Surrogate-model predictions

[ML-DFT (r2SCAN)] zinc blende ZnTe, Al diffusing interstitially, q=+1: migration barrier = 1.03 eV
[estimated DFT (r2SCAN)] tetragonal ZrO2, diffusion of the N_{O}-Va_{O} complex, q=-1: migration barrier = 2.45 eV
[ML-predicted hybrid DFT (HSE06)] polar orthorhombic HfO2, Pd diffusing interstitially, q=+2: migration barrier = 2.34 eV
[ML-predicted DFT (r2SCAN)] rutile SnO2, S diffusing interstitially, q=0: migration barrier = 0.71 eV
[ML-DFT (r2SCAN)] zinc blende GaSb, Ta diffusing interstitially, q=+3: migration barrier = 1.52 eV
[ML-DFT (r2SCAN)] θ-Al2O3, diffusion of the Te_{O}-Va_{O} complex, q=-2: migration barrier = 4.65 eV
[ML-predicted DFT (r2SCAN)] cuprite Cu2O, Te diffusing interstitially, q=0: migration barrier = 0.41 eV
[ML-hybrid DFT (HSE06)] GeO2 (P3121), N migration by the interstitial mechanism, α-quartz, charge +1: migration barrier = 1.81 eV